Rough figures, taken from calculations and perturbed at random

4H-SiC, pair made of Ti on the Si site and P on the C site | approximate HSE06 | binding energy of the complex for $\mathrm{P_{C}}$ (q = +1) + $\mathrm{Ti_{Si}}$ (q = -1) -> ($\mathrm{P_{C}}$–$\mathrm{Ti_{Si}}$) (q = 0) (isolated defects minus complex): 1.15 eV